Crystal; Symmetry; System; Theory; Remark; Result
Ca-ended orthorhombic perovskite-type CaSnO3(010) with an Al(111) overlayer; -; -; ML-r2SCAN+rVV10 with HSE06 band edges; -; electron Schottky barrier -0.1 eV
LiLa2TaO6; P21/c; -; ML-r2SCAN meta-GGA; -; estimated energy band gap 4.6 eV
Ra2B2O5; P-1; B–Ra antisite pair, charge: 0; ML-r2SCAN meta-GGA; -; energy cost of swapping two nearby atoms 4.6 eV
amorphous germanium-antimony-selenium-sulfur (36 at.% Ge, 7 at.% Sb, 40 at.% Se and 17 at.% S); -; -; ML-r2SCAN meta-GGA; a learned potential made the glass; static k value 15
PtSe2 monolayer supported on NbS2; -; -; ML-r2SCAN+rVV10; -; unrelaxed separation energy per unit area 0.3 J/m²
C11H24BrNO2(001) slab; P-1; -; ML-r2SCAN+rVV10; -; ionization potential 5.3 eV
InAlAs2(110) covered by YZn; -; -; ML-r2SCAN with HSE06 band edges; this method failed a lab check; electron Schottky barrier 0.3 eV
Zn3V2TeO10; P21/c; (010) surface; ML-RPBE; -; DFT (RPBE) adsorption energy for H* -0.1 eV
amorphous P85Al15 oxynitride with 14% N; -; -; ML-r2SCAN with HSE06's shift; "a learned potential made the glass; this method failed a lab check"; estimated Tauc gap 6.6 eV
GaFe6Co10Si6Ni; Cmmm; -; ML-HSE06 hybrid DFT; -; estimated energy band gap 0.0 eV
Ni6Zn2TiLa3Sr; Ima2; -; ML-r2SCAN meta-GGA; -; shear modulus 24 GPa
CdMg3Te4; P-43m; -; ML-r2SCAN meta-GGA; without LO-TO splitting; highest optical phonon frequency at Γ 264 1/cm